According to ML-r2SCAN+U, YMnGeO5 (P-1, no. 2) (at 300 K) has a median relaxation time of heat-carrying phonons of 5.2 ps.